## amorphous Ge30As56Te14
ML-r2SCAN+rVV10 results
remark: a learned potential made the glass
Young's modulus: 36.5 GPa